Surrogate-model predictions

With ML-HSE06, we obtain for a complex of an interstitial N atom and the N_i defect at nearest-neighbour separation in monoclinic HfO2 a pair binding energy at total charge 0 of 1.87 eV.
Calculations on the Au_Si-F_C complex in 4H-SiC (P63mc) with ML-predicted HSE06 (remark: shallow levels aren't counted) yield a ε(0/-1) above the valence band maximum of 2.14 eV.